1. Sr2ZnSi2O7 in P-421m: ML-r²SCAN largest longitudinal d 1 pC/N
2. Cs2UOCl5 in No. 107: ML-r2SCAN+U and HSE06 largest longitudinal d 9 pC/N
3. CaMg2Tl6Sn3Te12 in No. 121: ML-r2SCAN+rVV10 and r2SCAN largest longitudinal d 6 pC/N
4. La2O3 in No. 152: ML-r²SCAN largest longitudinal d 7 pC/N
5. BaNa2GaBrS3 in P1: ML-r2SCAN+rVV10 and r2SCAN largest longitudinal d 12 pC/N
6. CaZnB2O5 in No. 5: ML-r²SCAN largest longitudinal d 12 pC/N
7. Zn2SnGeAs4 in No. 82: ML-r²SCAN largest longitudinal d 1 pC/N
8. Si16TeS31 in No. 5: ML-r²SCAN largest longitudinal d 4 pC/N
9. CaMn2ZrO6 in No. 146: ML-r²SCAN largest longitudinal d 7 pC/N
10. CuBe2GaN4 in No. 121: ML-r²SCAN largest longitudinal d 1 pC/N
11. PmPdBi in F-43m: ML-r2SCAN+rVV10 and r2SCAN largest longitudinal d 3 pC/N
12. CsAu(BrO3)4 in No. 5: ML-r²SCAN largest longitudinal d 12 pC/N
13. KVSbF6 in P3: ML-r2SCAN+U+rVV10 and HSE06 largest longitudinal d 42 pC/N
14. Ca4Zr4Ge7BO28 in No. 1: ML-r²SCAN largest longitudinal d 6 pC/N
15. MgCdZn2S4 in No. 121: ML-r²SCAN largest longitudinal d 4 pC/N
16. CuCdAlS3 in Cm: ML-r²SCAN largest longitudinal d 4 pC/N
17. Sc(SiO3)F in No. 190: ML-r2SCAN+U and HSE06 largest longitudinal d 2 pC/N
18. Cd2TeSe in No. 115: ML-r²SCAN largest longitudinal d 4 pC/N
19. Ca6Co(CN2)2N3 in No. 18: ML-r2SCAN and PBEsol+U largest longitudinal d 8 pC/N
20. Cd2GeSiAs4 in No. 82: ML-r²SCAN largest longitudinal d 1 pC/N
21. La6Ag6Te6SeS3O2 in Cm: ML-r²SCAN largest longitudinal d 4 pC/N
22. AgScSe2 in R3m: ML-r2SCAN+rVV10 and r2SCAN largest longitudinal d 12 pC/N
23. SrAg2SiSe3Te in No. 1: ML-r2SCAN+rVV10 and r2SCAN largest longitudinal d 17 pC/N
24. CdSnAsP in No. 9: ML-r2SCAN+rVV10 and r2SCAN largest longitudinal d 1 pC/N
25. Sr7H12Cl2 in No. 174: ML-r²SCAN largest longitudinal d 2 pC/N
26. BeAg2GeSeS3 in No. 1: ML-r2SCAN+rVV10 and r2SCAN largest longitudinal d 6 pC/N
27. Cu6Zn3As4S12 in R3: ML-r²SCAN largest longitudinal d 2 pC/N
28. Al9Hf2O16(BO3) in Cm: ML-r²SCAN largest longitudinal d 5 pC/N
29. Rb2CdSnS4 in No. 121: ML-r²SCAN largest longitudinal d 4 pC/N
30. SrCeFe2SO10 in No. 4: ML-r2SCAN+U largest longitudinal d 7 pC/N
31. Sr2VAg3B2O9 in No. 161: ML-r²SCAN largest longitudinal d 7 pC/N
32. MgGa4P4S in R3m: ML-r²SCAN largest longitudinal d 1 pC/N